F on O's site in LaIrO3 (Pnma) was studied in ML-r2SCAN with HSE06 band edges (remark: further charges may be stable), where its (+1/0) defect level above the top of the valence band equals 1.34 eV.